| formula | method | remark | electron barrier [eV] |
|---|---|---|---|
| single-layer indium monoselenide/tungsten (100) | ML-r²SCAN+rVV10 with HSE06 band edges | this method failed a lab check | 1.06 |
| monolayer WSe2 on TiN(100) | ML-r²SCAN+rVV10 with HSE06 band edges | this method failed a lab check | 0.20 |
| single-layer MoSi2N4/arsenic (01-12) | ML-r²SCAN+rVV10 with HSE06 band edges | this method failed a lab check | 0.78 |
| monolayer antimonene on Mo(111) | ML-r²SCAN+rVV10 with HSE06 band edges | this method failed a lab check | 1.03 |
| monolayer MoSSe (S side down) on Ru(10-11) | ML-r²SCAN+rVV10 with HSE06 band edges | this method failed a lab check | 0.74 |
| single-layer hafnium diselenide/Ta2Se | ML-r²SCAN+rVV10 with HSE06 band edges | this method failed a lab check | 0.18 |
| single-layer molybdenum diselenide/molybdenum (100) | ML-r²SCAN+rVV10 with HSE06 band edges | this method failed a lab check | 0.75 |
| monolayer GeS on As(01-12) | ML-r²SCAN+rVV10 with HSE06 band edges | this method failed a lab check | 1.30 |